# Surrogate-model predictions for materials that may not exist

Task: estimate the ML-r2SCAN+U and PBEsol+U result for orthorhombic RaMoO3 in C2221, no. 20.
Answer: electronic permittivity 7.30

Q: What does ML-DFT-r2SCAN give for Hg2NpO4 in C2/c?
A: The electronic permittivity is 6.02.

Q: What does ML-r2SCAN+U and HSE06 give for Ra2TiTaO6 in P21/m?
A: The electronic permittivity is 4.76.

Task: estimate the ML-DFT-r2SCAN result for RaCa2Ga2Sb2O9 in P21/c.
Answer: electronic permittivity 3.68

Q: What does ML-DFT-r2SCAN give for monoclinic ZnAl4As4S in Cm, no. 8?
A: The electronic permittivity by r2SCAN is 7.78.

Q: What does ML-HSE06, on the structure from r2SCAN give for orthorhombic Ta3NbSi3O16 in P212121, no. 19?
A: The electronic permittivity in HSE06 is 3.50.

Q: What does ML-r2SCAN and r2SCAN+rVV10 give for alpha-potassium ditelluride?
A: The electronic permittivity is 4.24.

Task: estimate the ML-DFT-r2SCAN result for YBi(VO4)2 in I-4m2.
Answer: electronic permittivity 4.71

Task: estimate the ML-r2SCAN and HSE06 result for orthorhombic Rb3SrCr2O13 in Cmc21, no. 36.
Answer: electronic permittivity 2.64

Q: What does ML-r2SCAN and r2SCAN+rVV10 give for monoclinic Li3HfMgUPb2Se8 in Cc, no. 9?
A: The electronic permittivity is 8.4.

Task: estimate the ML-DFT-r2SCAN result for monoclinic CaMg2(CO3)3 in Cc, no. 9.
Answer: electronic permittivity by r2SCAN 2.61

Task: estimate the ML-HSE06, on the structure from r2SCAN+U result for monoclinic HfTi7Si8O28 in C2, no. 5.
Answer: electronic permittivity 3.47

Q: What does ML-DFT-HSE06 give for monoclinic Cs2Bi4O11 in C2/m, no. 12?
A: The electronic permittivity is 3.96.

Q: What does ML-DFT-r2SCAN give for Sr4Zr3TiO12 in P-1?
A: The electronic permittivity by r2SCAN is 4.59.

Task: estimate the ML-DFT-HSE06 result for orthorhombic CsRb3Er4O8 in Pccm, no. 49.
Answer: electronic permittivity 3.37

Task: estimate the ML-DFT-HSE06 result for trigonal Cu2CoAlO4 in P-3m1, no. 164.
Answer: electronic permittivity 5.92

Task: estimate the ML-r2SCAN and r2SCAN+rVV10 result for monoclinic GaPSe4 in P21/c, no. 14.
Answer: electronic permittivity 5.67

Q: What does ML-r2SCANh give for AgAlAs2 in P-421m?
A: The electronic permittivity is 12.6.

Q: What does ML-DFT-HSE06 give for K5VO4F2 in Amm2?
A: The electronic permittivity is 2.26.

Task: estimate the ML-DFT-r2SCAN result for tetragonal Li3Al3Sb2Te2I2 in P-4m2, no. 115.
Answer: electronic permittivity by r2SCAN 5.70

Task: estimate the ML-DFT-HSE06 result for trigonal ScAl2F9 in P321, no. 150.
Answer: electronic permittivity 1.92

Q: What does ML-DFT-r2SCAN give for orthorhombic BaTbAgSe3 in Amm2, no. 38?
A: The electronic permittivity by r2SCAN is 6.60.

Task: estimate the ML-DFT-r2SCAN result for monoclinic Cs2CdCr2O6Cl2 in Cm, no. 8.
Answer: electronic permittivity 3.16

Q: What does ML-DFT-HSE06 give for cubic Ba3AsBr3 in Pm-3m, no. 221?
A: The electronic permittivity is 4.28.